MgSiTiON glass (20.4 at.% Mg, 19.6 at.% Si, 2.6 at.% Ti, 43.1 at.% O and 14.4 at.% N) by ML-r2SCAN (remark: a learned potential made the glass) => predicted bandgap with tail states 2.75 eV
rhombohedral RbHoO2(0001)/tetragonal MgF2(101) interface by ML-r2SCAN+rVV10 with HSE06 band edges (remark: 4f levels left out) => valence band offset ΔE_v (positive if lower in MgF2) 7.04 eV